A fitted model's guesses

## Pb(111) on MgF2(110) (rutile structure)
ML-r2SCAN+rVV10 results
remark: this method failed a lab check
work of separation (WoS): 0.3 J/m2